Machine-learning estimates, not calculations

{"compound": "zinc-blende GaAs", "space_group": "F-43m", "system": "complex of Ca in place of one Ga atom and interstitial Cl", "method": "ML-HSE06", "binding energy when E_F lies at the valence band's top [eV]": 0.74}
{"compound": "crystalline InGaZnO4, with Ga and Zn ordered in rows", "system": "one Fe atom in an interstitial position paired with Ca occupying one In site at nearest-neighbour distance", "method": "estimated HSE06", "binding energy (positive if they attract) (Ca_In(0) + Fe_i(+3) → Ca_In–Fe_i(+3)) [eV]": 1.53}
{"compound": "β-Ga2O3", "system": "nearest-neighbour pair of one Fe atom in place of a host Ga atom and the Ti-on-Ga substitution", "method": "ML-predicted HSE06", "binding energy (Fermi level at mid-gap) [eV]": 0.05}
{"compound": "zinc-blende ZnS", "system": "Y on Zn's site next to interstitial Fe", "method": "ML-HSE06", "fixed-charge binding energy for Y_Zn(+1) + Fe_i(+2) → Y_Zn–Fe_i(+3) [eV]": -0.75}